Surrogate-model predictions

## Pbca HfO<sub>2</sub>(011)/Pmc2<sub>1</sub> AlGaN<sub>2</sub>(100) [wurtzite (11-20)] interface
ML-predicted r²SCAN+rVV10 results
work of interfacial separation: 2.07 J/m2

## C2/m Ni3Sn4(20-1) on Cmce LaOS(111)
ML-predicted r²SCAN+rVV10 results
remark: this method failed a lab check: work of separation
work of interfacial separation: 1.34 J/m2

## Pm-3m Pd<sub>3</sub>Sn(110)/I4/mmm NbPd<sub>3</sub>(001) interface
ML-predicted r²SCAN+rVV10 results
work of interfacial separation: 3.98 J/m2

## Pm-3m YbIn(111) on Im-3m Nb(110)
ML-predicted r²SCAN+rVV10 results
work of interfacial separation: 2.58 J/m2

## Pm-3m TmIn3(110) on I4/mcm Ta2Ni(211)
ML-predicted r²SCAN+rVV10 results
work of interfacial separation: 3.23 J/m2

## I-4 ZnAl<sub>2</sub>Te<sub>4</sub>(100)/Pa-3 PtP<sub>2</sub>(100) interface
ML-predicted r²SCAN+rVV10 results
work of interfacial separation: 0.69 J/m2

## P-62m TaN(11-20) on P4/nmm PaAs2(001)
ML-predicted r²SCAN+rVV10 results
work of interfacial separation: 1.38 J/m2

## P-3m1 Co2AlSi2(01-11) on Aem2 Bi2TeO5(100)
ML-predicted r²SCAN+rVV10 results
remark: this method failed a lab check: work of separation
work of interfacial separation: 0.87 J/m2

## Zn(0001)/YPO<sub>4</sub>(100) (zircon structure) interface
ML-predicted r²SCAN+rVV10 results
remark: this method failed a lab check: a work of adhesion's change between two substrates
work of separation (WoS): 0.47 J/m2

## Fd-3m Si(110)/P4mm PbTiO<sub>3</sub>(100) interface
ML-predicted r²SCAN+rVV10 results
work of interfacial separation: 1.39 J/m2

## Fm-3m Fe<sub>3</sub>Al(100)/Fm-3m Ba<sub>2</sub>MgWO<sub>6</sub>(100) interface
ML-predicted r²SCAN+rVV10 results
remark: this method failed a lab check: work of separation
work of interfacial separation: 3.15 J/m2

## Im-3m Cr(100) on Fm-3m LaMg3(110)
ML-predicted r²SCAN+rVV10 results
work of interfacial separation: 2.24 J/m2

## Pm-3m TbHg(111)/Fd-3m YIr<sub>2</sub>(111) interface
ML-predicted r²SCAN+rVV10 results
work of interfacial separation: 4.28 J/m2

## Cmce Ga(111)/R3c BiAlO<sub>3</sub>(11-20) interface
ML-predicted r²SCAN+rVV10 results
remark: this method failed a lab check: work of separation
work of interfacial separation: 1.27 J/m2

## Ga(010)/Si<sub>3</sub>N<sub>4</sub>(10−10) (β-silicon nitride structure) interface
ML-predicted r²SCAN+rVV10 results
remark: this method failed its lab check
work of separation (WoS): 1.78 J/m2

## P4/mmm FePt(001) on Im-3m Na(100)
ML-predicted r²SCAN+rVV10 results
work of interfacial separation: 1.75 J/m2

## Fm-3m PbSe(110)/P6<sub>3</sub>mc CdSe(11-20) interface
ML-predicted r²SCAN+rVV10 results
work of interfacial separation: 0.41 J/m2

## Pm-3m ScPt<sub>3</sub>(100)/Pm-3m TbMg(100) interface
ML-predicted r²SCAN+rVV10 results
work of interfacial separation: 4.6 J/m2

## Pm-3m ZrRu(111) on Fd-3m C(111)
ML-predicted r²SCAN+rVV10 results
remark: this method failed a lab check: work of separation
work of interfacial separation: 5.49 J/m2

## R-3m Sb(0001)/Fm-3m HfB<sub>12</sub>(100) interface
ML-predicted r²SCAN+rVV10 results
work of interfacial separation: 1.02 J/m2

## P6<sub>3</sub>mc Ru<sub>7</sub>B<sub>3</sub>(10-10)/Pnma Co<sub>2</sub>Si(001) interface
ML-predicted r²SCAN+rVV10 results
work of interfacial separation: 5.26 J/m2

## R-3m Y<sub>2</sub>C(10-14)/C2/c CaAl<sub>4</sub>O<sub>7</sub>(110) interface
ML-predicted r²SCAN+rVV10 results
remark: this method failed a lab check: work of separation
work of interfacial separation: 2.26 J/m2

## Fm-3m ZrC(100)/Pm-3m Ca<sub>3</sub>BiN(100) interface
ML-predicted r²SCAN+rVV10 results
remark: this method failed a lab check: work of separation
work of interfacial separation: 1.44 J/m2

## P4<sub>2</sub>/mnm MgSb<sub>2</sub>O<sub>6</sub>(101)/P2<sub>1</sub>/c HfO<sub>2</sub>(10-1) interface
ML-predicted r²SCAN+rVV10 results
work of interfacial separation: 1.51 J/m2